Wherever a method is named below, the value is a machine-learned estimate of what it would give, not a calculation or measurement. Some random noise has been added.

For reference, the estimated HSE06 binding energy (drop in energy from two distant neutral defects to one neutral pair) for P on the Ge sublattice directly beside one N atom in place of a host Ge atom in germanium is 0.9 eV.
Our estimated HSE06 estimate of the binding energy (energy released when two neutral defects form a neutral pair) for the nearest-neighbour configuration of Sn occupying one Ge site and the Ti_i defect in germanium is 0.39 eV.
Using estimated HSE06, we find that the pair binding strength (energy by which the neutral pair lies below its separate neutral constituents) for a pair of adjacent defects in silicon comprising Br occupying one Si site and a substitutional Y atom is 3.26 eV.
With estimated HSE06, the binding energy (cost of moving the two defects far apart, all species neutral) for the 1NN complex of Nb on the Si sublattice with Ag at an interstitial site in SiGe, ordered as zinc blende (the real alloy is random) is about 2.3 eV.
The short answer is that the estimated HSE06 association energy (energy released on pairing, with all species neutral) for the nearest-neighbour configuration of the W_Ge substitutional defect and one Br atom in place of a host Ge atom in Ge (Fd-3m) is 2.08 eV.
Estimated HSE06 puts the binding energy for the 1NN complex of Cu at a site normally held by Ge with H at a site normally held by Ge in germanium (remark: all defects neutral) at 0.8 eV.
The table lists the estimated HSE06 pair binding strength (energy by which the neutral pair lies below its separate neutral constituents) for a complex of the Ba_Ge substitutional defect and Be at a site normally held by Ge at nearest-neighbour separation in SiGe, ordered as zinc blende (the real alloy is random) as 1.50 eV.
Here the interstitial detachment energy (cost of moving the added interstitial far from the cluster, all species neutral) for an extra Mn atom between lattice sites held at the vacancy-dopant cluster Be4V in germanium is given by estimated HSE06 as 2.17 eV.
In this work, the cluster binding energy (isolated neutral vacancy and dopants minus the neutral cluster) for a cluster of one Mg and three S substituted next to a vacancy in Ge at the estimated HSE06 level is about 7.9 eV.
Within estimated HSE06, the pairing energy (isolated neutral defects minus neutral pair, positive if bound) for a pair of adjacent defects in SiGe, ordered as zinc blende (the real alloy is random) comprising substitutional As on the Si site and one Ag atom in place of a host Si atom comes to 1.1 eV.
What does estimated HSE06 give for the neutral-state binding energy of a single S interstitial directly beside W on a host lattice site in germanium? about 1.5 eV.
The entry for a vacancy decorated with two C and one B on adjacent substitutional sites in Si (Fd-3m) records the estimated HSE06 total binding energy (energy released on assembling the neutral cluster from isolated neutral defects) as 1.7 eV.
Here the trapping energy (energy released when the neutral cluster binds one more neutral interstitial) for a vacant site bordered by four P in substitutional positions in Ge after capturing one C atom in an interstitial position is given by estimated HSE06 as 1.7 eV.
Modelling B occupying one Ge site paired with substitutional Sn on the Si site at nearest-neighbour distance in SiGe, ordered as zinc blende (the real alloy is random) with estimated HSE06, one finds that the pair binding strength (energy by which the neutral pair lies below its separate neutral constituents) is 0.2 eV.
The estimated HSE06 prediction for the pair binding energy of the Cu_Si substitutional defect in the first coordination shell of Cr occupying one Si site in silicon (remark: all defects neutral) is about 1.1 eV.
Estimated HSE06 puts the pair dissociation energy (energy needed to split the neutral pair into isolated neutral defects) for one W atom in an interstitial position immediately neighbouring Na at a site normally held by Ge in SiGe, ordered as zinc blende (the real alloy is random) at 2.35 eV.
The complex binding energy (sum of the two neutral formation energies minus that of the neutral pair) obtained with estimated HSE06 for Cu on the Ge sublattice and a single Zr interstitial in adjacent positions in the SiGe, ordered as zinc blende (the real alloy is random) lattice is about 2.4 eV.
